Machine-learning estimates, not calculations

We ran ML-estimated HSE06 on a V_Hf vacancy next to interstitial nitrogen in monoclinic HfO2 and found that its binding energy (Fermi level at the host's own trapped hole's level) is 2.82 eV.